These notes report only estimates from a machine-learned model of what the named methods would give, not calculations or measurements. Some random noise has been added.

Turning to a single ruthenium interstitial bound to a complex of one vacancy and three Al on adjoining lattice sites in diamond cubic silicon, the estimated HSE06 interstitial binding energy (relative to the existing neutral cluster and a distant neutral interstitial, positive if bound) amounts to 2.8 eV.
As for a tantalum interstitial next to a hydrogen interstitial in zincblende Si₀.₅Ge₀.₅ (F4̄3m, ordered alloy phase), the E_b for neutral pair from neutral constituents (isolated defects minus complex) with estimated HSE06 comes out at 1.7 eV.
Estimated HSE06 E_bind for neutral defects (energy cost of separating the pair) for the F–Si complex (F_Ge–Si_Ge) in diamond-cubic Ge (Fd-3m): 0.7 eV.
For a substitutional yttrium atom next to a substitutional palladium atom (Y_Si–Pd_Si) in Si-I, the binding energy (positive = bound) for neutral pair from neutral constituents expected from estimated HSE06 is about 1.9 eV.
Estimated HSE06 predicts the total cluster binding energy for a vacancy decorated with two Te and two Se on adjacent substitutional sites in Ge (germanium) (remark: all defects neutral) to be about 8.78 eV.
The estimated HSE06 value of the E_bind (energy released on pairing) for neutral defects for the Ru–Mo complex (Ru_{i}–Mo_{Ge}) in α-germanium is about 1.9 eV.
Estimated HSE06 interstitial-to-cluster binding energy for the defect in diamond-cubic Ge (Fd-3m) made by adding an extra sulfur atom between lattice sites to a vacant site bordered by three B in substitutional positions (remark: all defects neutral): 4.98 eV.
For the complex formed when interstitial titanium joins a dopant-vacancy complex of composition InV in diamond-cubic Ge (Fd-3m), the incremental binding energy (separate cluster and interstitial minus the combined complex, all neutral) expected from estimated HSE06 is about 2.7 eV.
